Estimates, from a fitted model

At 300 K, Cl1 Re3 Te4 has an ML-estimated heat conductivity of 1.0 W m⁻¹ K⁻¹. At room temperature, Na1 Nd1 Se6 Ti2 has an ML-estimated room-temperature thermal conductivity of 0.73 W/(m K).